Rough figures, taken from calculations and perturbed at random

| compound | symmetry | system | method | remark | pair binding energy for a Fermi level at the host's own trapped hole's level [eV] |
|---|---|---|---|---|---|
| monoclinic HfO2 | P21/c | Mg substituting for Hf immediately neighbouring the Sn-on-Hf substitution | approximate HSE06 | the host may rearrange around Mg_Hf–Sn_Hf(+2); the host may rearrange around Mg_Hf(+2) | 0.35 |